crystal; symmetry; case; theory; remark; result
Cr2Se3; P-31c; (2-1-12) surface; an ML model of the study of adsorption in HSE06+D4 (starting from r2SCAN's structures); -; hydrogen adsorption energy E_ads at the HSE06-D4 level 0.19 eV
Al18 Ni3 Pd3 Y4; C2/c; -; ML-r2SCAN; -; plasma energy 3.04 eV
Bi2 Fe1 Nb3 O12; Pc; (010)-oriented surface; ML-r2SCAN; -; surface formation energy 0.88 J/m2
Fm-3m Ac(100)/Pa-3 MgSe2(110); -; -; ML-r2SCAN+rVV10; this method failed a lab check; ideal work of separation 3.24 J/m2
Ba2 In5 Zn3; Ibam; (021)-oriented surface; ML-r2SCAN; -; surface formation energy 0.71 J/m2
amorphous Ta64Al29Zr7 oxide; -; -; ML-r2SCAN+rVV10; a learned potential made the glass; elastic modulus (E) 100 GPa
Pmmn Ag3Sn(001)/P6/mmm YbSi2(11-20); -; -; ML-r2SCAN+rVV10; this method failed a lab check; ideal work of separation 1.36 J/m2
amorphous Si86N14 at 2.403 g/cm³; -; -; ML-r2SCAN+rVV10; a learned potential made the glass; energy of formation ΔE_f 0.02 eV per atom
glassy Nb41S44Se15; -; -; ML-r2SCAN+rVV10; a learned potential made the glass; energy of formation ΔE_f -0.86 eV per atom
Pd in Ta at 800 K; -; -; ML-r2SCAN; -; free energy of solute segregation to grain boundaries -0.51 eV
Ba4 Cs5 F6 N1 O1; Pnma; -; ML-PBEsol+U; -; low-frequency dielectric constant 14.1
interface of In0.3125Al0.3125Ga0.375As with In0.5Al0.5As0.125P0.875, coherently strained to (001)-oriented In0.5625Ga0.4375P; -; -; ML-HSE06 + spin-orbit coupling; this method failed a lab check; valence-band edge of the first layer above that of the second layer 0.61 eV
F12 Mn3 Mo1 Sr1; P1; -; ML-r2SCAN+U; -; effective mass (holes) 16.5 m_e
In1 Nb6 Sb1; Pm-3; (210)-oriented surface; ML-r2SCAN; -; work function Φ 4.08 eV
R-3m Bi2Se3(0001)/R-3m HgIn(01-12), fit 3; -; -; ML-r2SCAN+rVV10; this method failed a lab check; ideal work of separation 0.48 J/m2
NbPtSi on CdSe(0001); -; -; ML-r2SCAN with HSE06 band edges; this method failed a lab check; Schottky barrier Φ_n -0.26 eV
Br2 Co1 O3 P2; P-1; -; ML-r2SCAN+U+rVV10 and HSE06; -; high-frequency dielectric constant 3.34
Ca3 Ir4 Mg7; C2/m; -; ML-r2SCAN; -; elastic shear modulus 31.1 GPa
Gd1 Li1 S2; R-3m; -; ML-r2SCAN; -; elastic shear modulus 28.9 GPa
In1 Ir1; P6_3/mmc; -; ML-r2SCAN, from the Fermi surface; -; average plasma frequency ω_p 6.12 eV
Ba1 Pd8 Y3; R3m; -; ML-r2SCAN; -; plasma energy 2.89 eV
glassy Si–B–C–H (4 at.% Si, 31 at.% B, 33 at.% C and 32 at.% H, 2.388 g/cm3); -; -; ML-r2SCAN+rVV10; a learned potential made the glass; elastic modulus (E) 286 GPa
Hg1 Rb6 Se4; P6_3mc; -; ML-HSE06; -; predicted band gap 2.12 eV
VSb2 on a 6H-SiC(000-1) substrate; -; -; ML-r2SCAN with HSE06 band edges; this method failed a lab check; Schottky barrier Φ_n 1.30 eV